Surrogate-model predictions for materials that may not exist (not first-principles results)

In$_{0.4375}$Ga$_{0.5625}$As/In$_{0.625}$Al$_{0.375}$P heterojunction (substrate: Si$_{0.25}$Ge$_{0.75}$(001)) by ML-HSE06 with spin–orbit coupling (remark: this method failed a lab check) → ΔE$_c$ (In$_{0.625}$Al$_{0.375}$P relative to In$_{0.4375}$Ga$_{0.5625}$As) 0.6 eV
MgS0.25Se0.75/In0.3125Al0.6875As on Hg0.25Cd0.75S(001) by ML-HSE06 with spin–orbit coupling (remark: this method failed a lab check) → ΔE$_c$ (In$_{0.3125}$Al$_{0.6875}$As relative to MgS$_{0.25}$Se$_{0.75}$) -0.1 eV
AlP/In$_{0.625}$Ga$_{0.375}$As heterojunction (substrate: InP(001)) by ML-HSE06 with spin–orbit coupling (remark: this method failed a lab check) → ΔE$_c$ (In$_{0.625}$Ga$_{0.375}$As relative to AlP) -0.3 eV
In0.6875Ga0.3125As/In0.5Al0.5As0.375P0.625 on GaP(001) by ML-HSE06 with spin–orbit coupling (remark: this method failed a lab check) → ΔE$_c$ (In$_{0.5}$Al$_{0.5}$As$_{0.375}$P$_{0.625}$ relative to In$_{0.6875}$Ga$_{0.3125}$As) 0.4 eV
Ge$_{0.9375}$Sn$_{0.0625}$/Si$_{0.46875}$Ge$_{0.53125}$ heterojunction (substrate: Ge(001)) by ML-HSE06 with spin–orbit coupling (remark: this method failed a lab check) → ΔE$_c$ (Si$_{0.46875}$Ge$_{0.53125}$ relative to Ge$_{0.9375}$Sn$_{0.0625}$) -0.3 eV
ZnSe/AlAs$_{0.1875}$P$_{0.625}$Sb$_{0.1875}$ heterojunction (substrate: ZnSe(001)) by ML-HSE06 with spin–orbit coupling (remark: this method failed a lab check) → ΔE$_c$ (AlAs$_{0.1875}$P$_{0.625}$Sb$_{0.1875}$ relative to ZnSe) -0.1 eV
GaAs$_{0.375}$P$_{0.5}$Sb$_{0.125}$/Al$_{0.8125}$Ga$_{0.1875}$As heterojunction (substrate: GaAs(001)) by ML-HSE06 with spin–orbit coupling (remark: this method failed a lab check) → ΔE$_c$ (Al$_{0.8125}$Ga$_{0.1875}$As relative to GaAs$_{0.375}$P$_{0.5}$Sb$_{0.125}$) -0.1 eV
Cd$_{0.125}$Mg$_{0.875}$Se$_{0.875}$Te$_{0.125}$/InP heterojunction (substrate: GaAs$_{0.3125}$Sb$_{0.6875}$(110)) by ML-HSE06 with spin–orbit coupling (remark: this method failed a lab check) → ΔE$_c$ (InP relative to Cd$_{0.125}$Mg$_{0.875}$Se$_{0.875}$Te$_{0.125}$) -0.7 eV